Learned estimates of DFT results (not first-principles results):

Ca4In3Al in No. 123
functional: ML-DFT (r2SCAN)
plasma frequency: 5.87 eV

β-Al1.25In0.25Ga0.5O3/β-Al0.75Ga1.25O3 on β-Ga2O3(001)
functional: an ML model of a dielectric-dependent hybrid + SOC
remark: this method failed a lab check
hole barrier from the first layer into the second: -0.16 eV

YSc3O6 in No. 11, C atom occupying an O lattice site
functional: ML-hybrid DFT (HSE06)
remark: further charges may be stable
transition level above valence band (+1/0): 2.67 eV

amorphous bismuth silicon tin oxide (Bi0.49Si0.26Sn0.25O1.755)
functional: ML-r2SCAN+rVV10
remark: a learned potential made the glass
Young's modulus: 65 GPa

ML WSi2N4 on a tin (101) electrode
functional: ML-r2SCAN+rVV10 with HSE06 band edges
remark: this method failed a lab check
electron barrier: 1.09 eV

amorphous Al60Se40 oxynitride with 38% N
functional: ML-hybrid DFT (HSE06)
remark: a learned potential made the glass
estimated gap with tail states: 3.47 eV

Mn3PdGe in No. 19
functional: ML-DFT (r2SCAN)
shear modulus: 44.1 GPa

molybdenum (110)–lead tungstate (001) (scheelite structure) interface
functional: ML-r2SCAN+rVV10 with HSE06 band edges
electron barrier: 1.35 eV